- La3Nb6Si2 in Im-3m, (310)-oriented surface: ML-r2SCAN γ_surf 1.35 J/m²